Approximate values from a learned model for known or invented materials:

compound, functional, remark, work of separation [J/m²]
Ru(0001) on YAlO3(100) (orthorhombic perovskite structure), ML-r²SCAN+rVV10, this method failed a lab check, 1.57